{"compound": "Rb2HgPtCl6", "space_group": "I4/mmm", "method": "ML-r2SCAN and r2SCAN+rVV10", "εs": 8.6}
{"compound": "FNbO₉P₂Sr₂", "space_group": "P2₁, monoclinic", "method": "ML-r2SCAN meta-GGA", "εs": 9.9}
{"compound": "NaBiSb4O4F16", "space_group": "C2", "method": "ML-r2SCANh", "εs": 8.0}
{"compound": "Sr2GdSbO6", "space_group": "P-4n2", "method": "ML-r2SCAN meta-GGA", "εs": 17.9}
{"compound": "As₄Mo₃O₂₀V", "space_group": "C2/c, monoclinic", "method": "ML-r2SCAN+U and HSE06", "εs": 8.9}
{"compound": "Be₂Cd₅Mg₆Se₁₆Zn₃", "space_group": "C2, monoclinic", "method": "ML-r2SCAN and r2SCAN+rVV10", "εs": 8.4}
{"compound": "C₃Ir₂O₂₀Sn₁₀", "space_group": "P2₁/c, monoclinic", "method": "ML-r2SCAN meta-GGA", "εs": 17.8}
{"compound": "Mg₃S₄Te₅Zn₆", "space_group": "I4̄m2, tetragonal", "method": "ML-r2SCANh", "εs": 8.5}
{"compound": "AlBiO₆Se", "space_group": "P3̄1c, trigonal", "method": "ML-r2SCAN meta-GGA", "εs": 25.1}
{"compound": "As₅Ga₁₃O₃₂", "space_group": "P1̄, triclinic", "method": "ML-r2SCAN meta-GGA", "εs": 13.9}
{"compound": "AgF₆GaLi₂", "space_group": "Pcca, orthorhombic", "method": "ML-r2SCAN meta-GGA", "εs": 8.4}
{"compound": "Ca3Mg3ZnCdO8", "space_group": "P4/mmm", "method": "ML-r2SCAN meta-GGA", "εs": 22.6}
{"compound": "MgGa2Se4", "space_group": "P-42m", "method": "ML-r2SCAN+rVV10 and HSE06", "εs": 8.7}
{"compound": "Ba₃O₈Sb₂", "space_group": "R3̄m, rhombohedral", "method": "ML-r2SCAN, with HSE06's ε∞", "εs": 19.6}
{"compound": "Bi₂S₄Sn₃Te₂", "space_group": "R3̄m, rhombohedral", "method": "ML-r2SCAN and r2SCAN+rVV10", "εs": 186}
{"compound": "Ba₃HfSe₅", "space_group": "P1̄, triclinic", "method": "ML-r2SCAN+rVV10", "εs": 20.3}